Rough figures, taken from calculations and perturbed at random

We ran approximate HSE06 on a complex of oxygen at a nitrogen site and oxygen replacing a nitrogen atom in wurtzite GaN (P63mc) and found that its pair binding energy (O_N(+1) + O_N(+1) + 2 e⁻ → O_N–O_N(0)) is 0.21 eV.

We ran approximate HSE06 on a complex of substitutional Hf on the Al sublattice and a vacancy on the O site in α-Al2O3 and found that its energy lowering upon pairing, Hf_Al(-1) + v_O(-1) → Hf_Al–v_O(-2) is 3.28 eV.

When Hf on Si's site next to S on O's site in alpha-quartz SiO2 (P3221) is calculated with approximate HSE06 (remark: some electrons of Hf_Si–S_O(-2) may be the host's own; the host may rearrange around Hf_Si–S_O(-2)), the defect-pair binding energy for Hf_Si(-1) + S_O(0) + e⁻ → Hf_Si–S_O(-2) is 1.62 eV.

We ran approximate HSE06 on Sn on Hf's site next to a vacancy of O in monoclinic HfO2 (P21/c) and found that its energy gain upon Sn_Hf(0) + v_O(+2) → Sn_Hf–v_O(+2) is 0.25 eV.

We ran approximate HSE06 on the Hf_Ga-Zr_Ga complex in β-Ga2O3 and found that its Fermi-level-dependent binding energy at the host's own trapped hole's level is -0.23 eV.

We ran approximate HSE06 on a nearest-neighbor pair of an O_i interstitial and tin substituting for indium in bixbyite In2O3 (Ia-3) and found that its pair binding energy at total charge -1 is 0.8 eV.

When N substituting for Si next to one Pt atom in place of a host Si atom in c-Si is calculated with approximate HSE06, the stabilization energy of the pair in N_Si(+1) + Pt_Si(0) → N_Si–Pt_Si(+1) is 1.46 eV.

We ran approximate HSE06 on the 1NN complex of the F-on-O substitution with a single F atom replacing O in cubic Sc2O3 (Ia-3) and found that its pair binding energy at total charge -1 is -0.15 eV.

When a complex of the Li_Be substitutional defect and the Be vacancy at nearest-neighbour separation in wurtzite BeO is calculated with approximate HSE06 (remark: Li_Be–v_Be can rearrange into a lower defect), the reaction energy gain for Li_Be(-1) + v_Be(-1) → Li_Be–v_Be(-2) is -0.08 eV.

When the 1NN complex of a vacancy on the Cu sublattice with the O monovacancy in cuprite Cu2O is calculated with approximate HSE06 (remark: the host may rearrange around v_Cu(0)), the complex binding energy, v_Cu(0) + v_O(0) → v_Cu–v_O(0) is 0.12 eV.

We ran approximate HSE06 on the 1NN complex of Sn substituting for Ge with one In atom in place of a host Ge atom in germanium and found that its pair binding energy (In_Ge(-1) + Sn_Ge(0) → In_Ge–Sn_Ge(-1)) is 0.5 eV.

We ran approximate HSE06 on Y on Hf's site next to a vacancy of O in hafnon, HfSiO4 and found that its binding energy for E_F pinned at the valence band's top is 0.44 eV.

We ran approximate HSE06 on F in place of one S atom paired with substitutional O on the S sublattice in bulk 2H-MoS2 and found that its binding energy (positive if they attract) (F_S(0) + O_S(0) → F_S–O_S(0)) is 0.21 eV.

When the La_Sr-Mg_Ti complex in tetragonal SrTiO3 is calculated with approximate HSE06 (remark: sensitive to the host's soft mode; the perfect host can distort, which the reference lacks; the host may rearrange around Mg_Ti(0)), the neutral complex dissociation energy is 2.69 eV.

When interstitial H next to interstitial H in zinc-blende ZnSe (F-43m) is calculated with approximate HSE06, the binding energy (positive if they attract) (H_i(+1) + H_i(+1) → H_i–H_i(+2)) is -0.3 eV.

We ran approximate HSE06 on a complex of N at an O site and a H_i interstitial in baddeleyite (ZrO2) and found that its binding energy associated with N_O(-1) + H_i(-1) → N_O–H_i(-2) is -0.16 eV.

When a Ca atom occupying an Al site paired with a N vacancy in wurtzite AlN is calculated with approximate HSE06, the binding energy for Ca_Al(-1) + v_N(0) → Ca_Al–v_N(-1) is 1.42 eV.

We ran approximate HSE06 on Ga on Si's site next to Sc on Si's site in 4H-SiC and found that its binding energy when E_F lies at the valence band's top is 0.06 eV.

When the Mg_Al-Si_Al complex in rhombohedral LaAlO3 is calculated with approximate HSE06, the complex binding energy for total charge 0 is 0.15 eV.

When a Sb_Sn substitution beside a Nb_Sn substitution in cassiterite (SnO2) is calculated with approximate HSE06, the association energy for Nb_Sn(+1) + Sb_Sn(+1) → Nb_Sn–Sb_Sn(+2) is 0.73 eV.

We ran approximate HSE06 on Ag on the Zn sublattice and the Zn vacancy on neighbouring sites in wurtzite ZnO (P63mc) and found that its binding energy of the complex formed via Ag_Zn(0) + v_Zn(-1) → Ag_Zn–v_Zn(-1) is 0.23 eV.

We ran approximate HSE06 on Sr on the La site paired with a vacant La site in hexagonal La2O3 (P-3m1) and found that its defect-pair binding energy for Sr_La(-1) + v_La(-3) → Sr_La–v_La(-4) is -0.41 eV.